# Predictions of a model fitted to DFT

[ML-r²SCAN] BaCa2Al6Ga4O18 (Pna21), at 300 K: phonon thermal conductivity of the isotopically pure crystal = 1.86 W m-1 K-1
[ML-r²SCAN] LuGa7Al8As8P8 (P21), temperature: 300: κ_L (avg., isotopically pure, 300 K, r2SCAN-BTE) = 19.0 W m-1 K-1
[ML-r²SCAN] orthorhombic BaBi2O4 (Cmcm, No. 63): κ_L (avg., isotopically pure, 300 K, r2SCAN-BTE) = 2.02 W m-1 K-1
[ML-r²SCAN] trigonal SrTaIO6 (P-31c, No. 163), for T = 300 K: phonon thermal conductivity of the isotopically pure crystal = 2.63 W m-1 K-1
[ML-r²SCAN] monoclinic Tl2LuSc5Se10 (C2/m, No. 12), temperature: 300: κ_L (avg., isotopically pure, 300 K, r2SCAN-BTE) = 0.73 W m-1 K-1
[ML-r2SCAN+rVV10] Ba2La2HIO5 (Pmma): κ_L (avg., isotopically pure, 300 K, r2SCAN-BTE) = 1.52 W m-1 K-1
[ML-r²SCAN] orthorhombic Cs3AuGe4 (Pmmn, No. 59), temperature: 300: κ_L (avg., isotopically pure, 300 K, r2SCAN-BTE) = 0.43 W m-1 K-1
[ML-r²SCAN] CsKLi2Bi2Cl5F5 (P-1), at 300 K: phonon thermal conductivity of the isotopically pure crystal = 0.61 W m-1 K-1
[ML-r²SCAN] orthorhombic TaAsO4 (Pnna, No. 52), temperature: 300: κ_L (avg., isotopically pure, 300 K, r2SCAN-BTE) = 3.7 W m-1 K-1
[ML-r2SCAN+U] monoclinic BiFeO3 (C2/c, No. 15), for T = 300 K: phonon thermal conductivity of the isotopically pure crystal = 2.14 W m-1 K-1
[ML-r²SCAN] RbK3Cu12Se8 (R-3m): κ_L (avg., isotopically pure, 300 K, r2SCAN-BTE) = 0.62 W m-1 K-1
[ML-r²SCAN] Y2Mg2GeO7 (P1), at 300 K: phonon thermal conductivity of the isotopically pure crystal = 3.7 W m-1 K-1
[ML-r²SCAN] cubic Ca3LaAsSe3 (I-43m, No. 217), for T = 300 K: phonon thermal conductivity of the isotopically pure crystal = 4.4 W m-1 K-1
[ML-r²SCAN] monoclinic Ta2O5 (C2/m, No. 12), temperature: 300: κ_L (avg., isotopically pure, 300 K, r2SCAN-BTE) = 10.7 W m-1 K-1
[ML-r2SCAN+rVV10] orthorhombic CsYCdSe3 (Cmcm, No. 63): κ_L (avg., isotopically pure, 300 K, r2SCAN-BTE) = 1.36 W m-1 K-1
[ML-r2SCAN+rVV10] tetragonal K4Ag2Se (I-42d, No. 122), for T = 300 K: phonon thermal conductivity of the isotopically pure crystal = 0.48 W m-1 K-1